{"compound": "B4BaBr2O6", "space_group": "#2", "method": "ML-DFT-r2SCAN", "hole mass [m_e]": 3.2}
{"compound": "GaKNa2Sb2", "space_group": "#72", "method": "ML-r²SCAN+rVV10", "hole mass [m_e]": 0.7}
{"compound": "Rb4Te4Zr", "space_group": "#137", "method": "ML-r²SCAN+rVV10", "hole mass [m_e]": 4}
{"compound": "BeAl2Te4", "space_group": "Amm2", "method": "ML-r²SCAN+rVV10", "hole mass [m_e]": 0.6}
{"compound": "Cs2F6NiSr", "space_group": "#123", "method": "ML-r²SCAN+U", "hole mass [m_e]": 17}
{"compound": "Mo2O6W", "space_group": "#15", "method": "ML-r²SCAN+U", "hole mass [m_e]": 2.9}
{"compound": "As2InLaO12Ru2", "space_group": "#4", "method": "ML-DFT-r2SCAN", "hole mass [m_e]": 7}
{"compound": "MgPb3Se4", "space_group": "#65", "method": "ML-r²SCAN, averaged at 300 K, over all directions", "mean hole mass [mₑ]": 0.17}
{"compound": "TmAsO4", "space_group": "I41/amd", "method": "ML-DFT-r2SCAN", "hole mass [m_e]": 3}
{"compound": "Bi3Cl16HLiRb5", "space_group": "#2", "method": "ML-r²SCAN+rVV10", "hole mass [m_e]": 4}
{"compound": "Na2Rh(IO3)6", "space_group": "R-3", "method": "ML-DFT-r2SCAN", "hole mass [m_e]": 16}
{"compound": "AlIn2P5Sr3", "space_group": "#2", "method": "ML-r²SCAN+rVV10", "hole mass [m_e]": 0.8}
{"compound": "BiCGa2O6", "space_group": "#148", "method": "ML-DFT-r2SCAN", "hole mass [m_e]": 2.5}
{"compound": "HS2V", "space_group": "#11", "method": "ML-r²SCAN+rVV10", "hole mass [m_e]": 2.4}
{"compound": "Rb2SiSe2S", "space_group": "C2/m", "method": "ML-r²SCAN+rVV10", "hole mass [m_e]": 2.5}
{"compound": "Ba2O11Sc6", "space_group": "#58", "method": "ML-DFT-r2SCAN", "hole mass [m_e]": 5}
{"compound": "AuCa2CuI2O2", "space_group": "#115", "method": "ML-DFT-r2SCAN", "hole mass [m_e]": 1.2}
{"compound": "CsAgAl2Cl8", "space_group": "C2/m", "method": "ML-r²SCAN+U+rVV10", "hole mass [m_e]": 7}
{"compound": "lithium hexachloroniobate", "space_group": "#162", "method": "ML-r²SCAN+rVV10", "hole mass [m_e]": 2.8}
{"compound": "MgCdHg2Te4", "space_group": "P1", "method": "ML-r²SCAN+rVV10", "hole mass [m_e]": 0.6}
{"compound": "KAl7Si2F30", "space_group": "R-3m", "method": "ML-DFT-r2SCAN", "hole mass [m_e]": 17}
{"compound": "CsH2RbSb", "space_group": "#1", "method": "ML-r²SCAN+rVV10", "hole mass [m_e]": 1.9}
{"compound": "Au3Ge18H18Li2N18O6", "space_group": "#2", "method": "ML-r²SCAN+rVV10", "hole mass [m_e]": 5}
{"compound": "Br6Fr5K", "space_group": "#8", "method": "ML-r²SCAN+rVV10", "hole mass [m_e]": 5}
{"compound": "H24C27N4O5", "space_group": "#13", "method": "ML-r²SCAN+rVV10", "hole mass [m_e]": 9}
{"compound": "strontium pyroantimonate", "space_group": "#2", "method": "an ML model of a calculation of effective masses (r²SCAN on HSE06's structure, without spin-orbit coupling)", "mean hole mass [mₑ]": 9}
{"compound": "AlCoF6Rb", "space_group": "#5", "method": "ML-DFT-r2SCAN", "hole mass [m_e]": 47}
{"compound": "C12H6O2S2", "space_group": "#14", "method": "ML-DFT-r2SCAN", "hole mass [m_e]": 4}
{"compound": "C16H24Te2N4O2S2", "space_group": "#2", "method": "ML-r²SCAN+rVV10", "hole mass [m_e]": 5}
{"compound": "double perovskite InO6Sr2Ta", "method": "ML-DFT-r2SCAN", "hole mass [m_e]": 4}
{"compound": "AlCd4PTe4", "space_group": "#8", "method": "ML-DFT-r2SCAN", "hole mass [m_e]": 0.6}
{"compound": "Bi3Ga3HfLa2O13", "space_group": "#26", "method": "ML-DFT-r2SCAN", "hole mass [m_e]": 2.1}